Task: estimate the ML model of the study of adsorption in HSE06 (starting from r²SCAN's structures) result for the (110) surface of W4Co5 (I4/mmm).
Answer: adsorption energy E_ads of H at the HSE06 level -0.94 eV